Estimated by a model fitted to DFT

estimated r2SCAN+rVV10 gives SiTe2(0001)/Ni(100) a work of separation of 2.35 J/m^2. estimated r2SCAN+rVV10 gives Co2Si(101)/RuB2(100) a work of separation of 4.6 J/m^2. estimated r2SCAN+rVV10 gives Fm-3m Pd(111) on C2/c BiO2(100) (remark: this method failed a lab check: work of separation) a work of separation of 0.98 J/m^2. estimated r2SCAN+rVV10 predicts that R-3 Mo3Te4(10-11) on P4/mmm MnGa(001) has a work of separation of 1.79 J/m^2. estimated r2SCAN+rVV10 predicts that NiSi(001)/RbLuO2(10-14) (remark: this method failed a lab check: work of separation) has a work of separation of 1.19 J/m^2. estimated r2SCAN+rVV10 predicts that Ta2C(0001)/AlB2(0001) has a work of separation of 6.62 J/m^2. estimated r2SCAN+rVV10 gives Tb(10-11)/Li2CeP2(0001) (remark: this method failed a lab check: work of separation) a work of separation of 1.71 J/m^2. estimated r2SCAN+rVV10 predicts that LaRh(111)/Ag(110) has a work of separation of 1.95 J/m^2. estimated r2SCAN+rVV10 predicts that AgScO2(01-12)/BaSnO3(100) has a work of separation of 1.24 J/m^2. estimated r2SCAN+rVV10 predicts that P63/mcm Ti5Si3(10-11) on I4/mcm Mo2B(101) has a work of separation of 5.1 J/m^2. estimated r2SCAN+rVV10 gives I4/mmm In(110) on P-4m2 InGaAs2(100) [zincblende (110)] (remark: this method failed a lab check: work of separation) a work of separation of 0.85 J/m^2. estimated r2SCAN+rVV10 predicts that WB(001)/ScB2(0001) has a work of separation of 4.81 J/m^2. estimated r2SCAN+rVV10 predicts that P6/mmm LaCu2(10-11) on Fm-3m Cu(110) has a work of separation of 2.6 J/m^2. estimated r2SCAN+rVV10 predicts that Fm-3m LiBr(110) on P21/c NdPO4(001) has a work of separation of 0.62 J/m^2. estimated r2SCAN+rVV10 predicts that BaAg5(11-21)/TiAl(101) has a work of separation of 2.13 J/m^2. estimated r2SCAN+rVV10 gives Pnma IrSi(011) on Fm-3m LiBr(100) (remark: this method failed a lab check: work of separation) a work of separation of 0.37 J/m^2.